Machine-learning estimates for real and hypothetical materials (not simulated directly)

We ran ML-r2SCAN+U on a (01-12)-oriented surface of Ca9MnO16As2 (R-3m) and found that its valence band maximum below the vacuum level is 4.05 eV.

When Ti2V7Te8Rh2Se8 (Cm) is calculated with ML-r2SCAN, the predicted bandgap is 0.00 eV.

When PtSbTe3 (R-3m) is calculated with ML-r2SCAN, the free-carrier plasma frequency is 3.86 eV.

When a neutral vacancy on the O sublattice (V_O) in YIn3B4O12 (R-3c) (O-rich growth conditions) is calculated with ML-r2SCAN, the formation enthalpy is 5.80 eV.

When an amorphous SiO2–HfO2 dielectric stack incorporating a layer of Al–C–O with cation fractions of 75% Al and 25% C is calculated with ML-r2SCAN (remark: a learned potential made the glass; this method failed a lab check; the HfO2 is largely crystalline), the V_t shift is 0.085 V.

When the junction between InGaAs (12.5% In) and Al0.75Ga0.25As0.8125P0.1875 on a (001) InP substrate is calculated with ML-HSE06 + SOC (remark: this method failed a lab check), the conduction-band offset (second layer minus the first layer) is 0.47 eV.

We ran ML-r2SCAN+rVV10 with HSE06 band edges on tetragonal Bi2O2Te (112) grown on InSe (0001) (P6_3/mmc) and found that its valence-band offset (film minus the substrate) is 1.11 eV.

When P-6m2 MoP(10-10) on I-42m Cu2ZnGeSe4(001) is calculated with ML-r2SCAN+rVV10 with HSE06 band edges (remark: this method failed a lab check), the n-type barrier height is 0.33 eV.

When a (130)-oriented surface of MoLaMg2O5N (Cmc2_1) is calculated with ML-r2SCAN, the valence band maximum below the vacuum level is 5.47 eV.

We ran ML-r2SCAN on Ir5Fe2Mn (I4/mmm) and found that its free-carrier plasma frequency is 3.86 eV.

When a film of CuZn on CdZnTe2 (001) is calculated with ML-r2SCAN, the interfacial energy is 0.93 J m-2.

When AlYTeO6 (P-31c) is calculated with ML-r2SCAN+rVV10, the conduction-band effective mass is 0.66 m_0.